Surrogate-model predictions

compound  theory  remark  work of separation [J m-2]
film of Cr(110) on Mo2N(001)  estimated r²SCAN+rVV10  this method has passed no lab check, and failed one on pairs that react  3.97
Ag3PO4(100)/BaO2(001) interface  estimated r²SCAN+rVV10  -  0.64
BaMg2Bi2(10-11)/Ba2PbO4(112) interface  estimated r²SCAN+rVV10  -  1.31
VB(010)/MgPd(110) interface  estimated r²SCAN+rVV10  -  3.02
Hf3Al3C5(0001)/Co2MnSi(111) interface  estimated r²SCAN+rVV10  -  3.51
Fm-3m Ag(110) on C2/m CuAl(001)  estimated r²SCAN+rVV10  -  2.11
HfTe2(0001)/Nb3Si2(100) interface  estimated r²SCAN+rVV10  -  1.54
Co2B(211)/Nb2AlC(0001) interface  estimated r²SCAN+rVV10  -  5.46
BaO(100)/SrSe(100) interface  estimated r²SCAN+rVV10  -  0.43
Cu3Ge(001)/YSb(100) interface  estimated r²SCAN+rVV10  -  1.43
Sc3InN(110)/cubic CdSe(110) interface  estimated r²SCAN+rVV10  this method failed a lab check: work of separation  2.16
film of TiAl(101) on TiAl-terminated Ti3AlN(111)  estimated r²SCAN+rVV10  this method has passed no lab check, and failed one on pairs that react  3.97
HfC(100)/RbO(013) interface  estimated r²SCAN+rVV10  this method failed a lab check: work of separation  0.27
Ru7B3(11-20)/Mo2GaC(10-10) interface  estimated r²SCAN+rVV10  -  3.91
Cmc21 Rb2Se3(010) on P4mm PbTiO3(100)  estimated r²SCAN+rVV10  -  0.75
InN(11-20)/Na3AgO2(110) interface  estimated r²SCAN+rVV10  -  1.3
Ni2B(101)/NiSb(10-10) interface  estimated r²SCAN+rVV10  -  2.55
PbS(100)/YCuO2(11-22) interface  estimated r²SCAN+rVV10  -  0.84
P6/mmm YCu5(0001) on Pm-3m FeNi3(111)  estimated r²SCAN+rVV10  -  3.86
Cr2AlC(0001)/Sr4As2O(101) interface  estimated r²SCAN+rVV10  this method failed a lab check: work of separation  1.76
Fm-3m Ir(100) on Pm-3m PbTiO3(110)  estimated r²SCAN+rVV10  this method failed a lab check: work of separation  2.07
BaWO4(001)/rhombohedral LaAlO3(01-12) interface  estimated r²SCAN+rVV10  -  1
W2C(101)/Nd2O2Se(0001) interface  estimated r²SCAN+rVV10  this method failed a lab check: work of separation  2.09
FeSn(10-10)/Mo(110) interface  estimated r²SCAN+rVV10  -  3.12
Mo(110)/NbTe4(110) interface  estimated r²SCAN+rVV10  -  2.31
Ti8C5(01-12)/TaP(001) interface  estimated r²SCAN+rVV10  -  3.75
AlGaAs2(001) [zincblende (100)]/CuScO2(11-20) interface  estimated r²SCAN+rVV10  -  1.06
Ni3Sn4(001)/Pt(100) interface  estimated r²SCAN+rVV10  -  4.18
Ir2Si(100)/Cu3VSe4(100) interface  estimated r²SCAN+rVV10  this method failed a lab check: work of separation  2.01
Co2MnSi(111)/BaS3(101) interface  estimated r²SCAN+rVV10  this method failed a lab check: work of separation  2.32
ZrRh3(100)/Pd(100) interface  estimated r²SCAN+rVV10  -  5.28
PbF2(111)/BaB2O4(11-20) interface  estimated r²SCAN+rVV10  -  0.84